Machine-learning estimates, not calculations

ML-predicted HSE06 predicts that In on Al's site next to Sb on Al's site in α-Al2O3 (remark: shallow levels aren't counted) has a position of the -2/-4 level above the VBM of 8 eV.

ML-predicted HSE06 predicts that As substituting for Hf and interstitial N side by side in monoclinic HfO2 (remark: shallow levels aren't counted) has a -2/-4 level, VBM-referenced of 4.15 eV.

surrogate HSE06 predicts that F replacing an As atom paired with S in place of one As atom in zinc-blende GaAs (space group F-43m) (remark: shallow levels aren't counted) has a ε(+3/+1) referenced to the valence band edge of 0.33 eV.

ML-predicted HSE06 gives the Sb_Si-O_i complex in β-Si3N4 (remark: shallow levels aren't counted) a transition level above valence band (-1/-2) of 5.39 eV.

surrogate HSE06 gives the nearest-neighbour pair of a single S atom replacing O and a single Mg vacancy in periclase (MgO) (remark: shallow levels aren't counted) a 0/-2 charge-state transition energy above the VBM of 2.18 eV.

ML-estimated HSE06 gives Y substituting for Hf paired with K at an interstitial site at nearest-neighbour distance in hafnon, HfSiO4 (remark: shallow levels aren't counted) a ε(0/-2) − E_V of 6.53 eV.

surrogate HSE06 gives a K_i interstitial beside substitutional sulfur on the silicon sublattice in SiGe, ordered as zinc blende (the real alloy is random) (remark: shallow levels aren't counted) a position of the +1/0 level above the VBM of 1.01 eV.

ML-estimated HSE06 predicts that As in place of one N atom next to Si replacing an Al atom in wurtzite AlN (remark: shallow levels aren't counted) has a +1/-1 level relative to the VBM of 5.07 eV.

ML-predicted HSE06 predicts that one Be atom in place of a host Y atom directly beside the Be-on-Y substitution in bixbyite Y2O3 (remark: shallow levels aren't counted) has a transition level above valence band (0/-2) of 1.86 eV.

ML-HSE06 gives the In-on-Zr substitution and Ba substituting for Zr side by side in monoclinic ZrO2 (remark: shallow levels aren't counted) a thermodynamic charge transition level (-1/-3) from the valence band of 2.05 eV.

ML-HSE06 gives the La_Mo-Ni_i complex in molybdenite (MoS2) (space group P63/mmc) (remark: shallow levels aren't counted) a ε(0/-1) − E_V of 1.11 eV.

ML-estimated HSE06 predicts that As on the Si sublattice as a nearest neighbour of an extra Cr atom between lattice sites in 4H-SiC (remark: shallow levels aren't counted) has a ε(+2/+1) − E_V of 1.79 eV.